Estimated by a model fitted to DFT

{"compound": "δ-Ni2Si (001)/orthorhombic ZrGe2 (010) stack", "method": "surrogate r²SCAN+rVV10", "W_sep [J/m²]": 3.5}
{"compound": "monoclinic Ta2Te3 (20-1)/hexagonal WC (10-11) stack", "method": "surrogate r²SCAN+rVV10", "W_sep [J/m²]": 1.3}
{"compound": "P63/mmc Cr2AlC(0001) on I222 Ag2BaSnSe4(010)", "method": "surrogate r²SCAN+rVV10", "remark": "this method failed a lab check: work of separation", "W_sep [J/m²]": 2.2}
{"compound": "Sr(001) on SiC(110) (zinc blende structure)", "method": "surrogate r²SCAN+rVV10", "remark": "this method failed its lab check", "W_sep [J/m²]": 1.9}
{"compound": "hexagonal Hf2S (0001)/orthorhombic Ag2SeO4 (011) stack", "method": "surrogate r²SCAN+rVV10", "remark": "this method failed a lab check: work of separation", "W_sep [J/m²]": 5.8}
{"compound": "cubic Sc3InN (110)/cubic AgCl (110) stack", "method": "surrogate r²SCAN+rVV10", "remark": "this method failed a lab check: work of separation", "W_sep [J/m²]": 2.2}
{"compound": "hexagonal MgB2 (0001)/cubic GaP (110) stack", "method": "surrogate r²SCAN+rVV10", "remark": "this method failed a lab check: work of separation", "W_sep [J/m²]": 2.2}
{"compound": "B2 HoRh (110)/cubic Ni3Ge (111) stack", "method": "surrogate r²SCAN+rVV10", "W_sep [J/m²]": 3.2}
{"compound": "C15 ZrW2 (111)/rutile RuO2 (101) stack", "method": "surrogate r²SCAN+rVV10", "W_sep [J/m²]": 5.5}
{"compound": "bcc Nb (110)/cubic Laves phase PrPt2 (111) stack", "method": "surrogate r²SCAN+rVV10", "W_sep [J/m²]": 3.5}
{"compound": "P-6m2 NbN(10-10) on P42/mnm GeO2(100)", "method": "surrogate r²SCAN+rVV10", "remark": "this method failed a lab check: work of separation", "W_sep [J/m²]": 1.1}
{"compound": "CuPd (110)–YAlO3 (010) interface", "method": "surrogate r²SCAN+rVV10", "remark": "this method failed a lab check: a work of adhesion's change between two substrates", "W_sep [J/m²]": 1.9}
{"compound": "Ca (001)–ZrSi (111) interface", "method": "surrogate r²SCAN+rVV10", "remark": "this method has passed no lab check, and failed one on pairs that react", "W_sep [J/m²]": 1.8}
{"compound": "Pm-3m YZn(100) on C2/m Nb6C5(11-1)", "method": "surrogate r²SCAN+rVV10", "W_sep [J/m²]": 3.4}
{"compound": "CuAu (101)–polar orthorhombic hafnia-type ZrO2 (100) interface", "method": "surrogate r²SCAN+rVV10", "remark": "this method failed a lab check: a work of adhesion's change between two substrates", "W_sep [J/m²]": 0.9}
{"compound": "orthorhombic YGe (010)/chalcopyrite AgAlTe2 (110) stack", "method": "surrogate r²SCAN+rVV10", "remark": "this method failed a lab check: work of separation", "W_sep [J/m²]": 1.2}